However they are worded, all statements below give machine-learned estimates of the named method's results, not calculations or measurements. Some random noise has been added.

Turning to the tungsten–oxygen complex (W_Si–Oᵢ) in diamond cubic elemental silicon (Fd3̄m), the estimated DFT-HSE06 binding energy (positive if they attract) (between neutral defects) amounts to about 0.40 eV.
We report the estimated DFT-r2SCAN energy of segregation (dopant at the optimal interface site minus dopant in the semiconductor) for the titanium interstitial located at the Si(100)/a-Ba0.8La0.2O1.1 boundary (remark: an idealized interface; a learned potential made the glass) as -0.5 eV.
[estimated DFT-HSE06] The binding energy E_b (positive if bound) for neutral pair from neutral constituents for Cr at an interstitial site paired with a substitutional Cr impurity at the Si site (Crᵢ–Cr_{Si}) in alpha-quartz silicon dioxide is about 6.3 eV.
Modelling substitutional tellurium on the Ge site at the Ca5Si3 (relaxed from COD 1525743)/Ge(100) interface (remark: an idealized interface) with estimated DFT-r2SCAN, one finds that the dopant segregation energy (positive if the dopant prefers the semiconductor interior to every interface site) is -2.2 eV.
Within estimated DFT-HSE06, the incremental binding energy (separate cluster and interstitial minus the combined complex, all neutral) for a single lithium interstitial bound to a cluster of two S substituted next to a vacancy in Si comes to 1.9 eV.
The estimated DFT-HSE06 functional places the association energy (neutral defects, positive = bound) for the manganese interstitial next to bismuth replacing germanium in zinc-blende SiGe (F-43m, ordered alloy phase) at -0.1 eV.
The binding energy of the complex (positive means attraction) for neutral defects obtained with estimated DFT-HSE06 for a fluorine–iron defect pair (Fᵢ–Feᵢ) in zinc-blende Si₀.₅Ge₀.₅ (chemically ordered alloy) is 0.7 eV.
Next is an interstitial molybdenum atom at the W (bcc)/SiGe(110) interface (remark: an idealized interface), where estimated DFT-r2SCAN puts the solute segregation energy (energy with the dopant at its preferred interface site less that with it in the semiconductor) at about -2.8 eV.
Within estimated DFT-r2SCAN, the segregation energy (best interface site versus semiconductor bulk, negative values favour pile-up) for ScCo (relaxed from COD 1523971) on Si(110) with a single manganese interstitial at the interface (remark: an idealized interface) comes to -2.1 eV.
The predicted binding energy (positive if they attract) (between neutral defects) for the complex formed by Ge substituting for Ti and Sb substituting for O in rutile titanium dioxide, using estimated DFT-HSE06, is 0.64 eV.
Here the binding energy (positive if they attract) (between neutral defects) for the $\mathrm{Be_{Si}}$–$\mathrm{Li_{Si}}$ center in zincblende Si$_{0.5}$Ge$_{0.5}$ (F$\bar{4}$3m, cubic, an ordered alloy) is given by estimated DFT-HSE06 as 1.0 eV.
We consider carbon on a host lattice site where ScPd2Ga meets Si(100) (remark: an idealized interface), for which the estimated DFT-r2SCAN segregation energy is -0.84 eV.
For a dopant-vacancy complex of composition BiS3V in diamond cubic silicon (Fd-3m), the estimated DFT-HSE06 total binding energy (energy released on assembling the neutral cluster from isolated neutral defects) is 10.5 eV.
[estimated DFT-HSE06] The complex binding energy (energy cost of separating the pair) for neutral pair from neutral constituents for the C–Pd complex (C<sub>i</sub>–Pd<sub>Ge</sub>) in diamond-cubic germanium is 1.5 eV.
[estimated DFT-HSE06] The binding energy (separated minus paired, all defects neutral) for the copper adatom in the first coordination shell of the molybdenum-on-W substitution in monolayer WSe2 is about 1.4 eV.
[estimated r2SCAN+rVV10] The relaxed interfacial work of separation for Ni(001)/TiO2-terminated BaTiO3(001) (cubic perovskite structure) with carbon at a coverage of 2/3 ML between film and substrate (remark: this method failed a lab check: a work of adhesion's change between two substrates) is about 0.86 J/m2.
